Machine-learning estimates, not calculations

Re on Hf's site next to interstitial Cu in HfO2 [Pca21] was studied in ML-estimated HSE06 (remark: shallow levels aren't counted), where its transition level above valence band (-2/-3) equals 5.12 eV.